Estimated by a model fitted to DFT

Within ML-estimated HSE06, Br on Ge's site next to Si on Ge's site in germanium is found to have a neutral complex dissociation energy of 0.19 eV.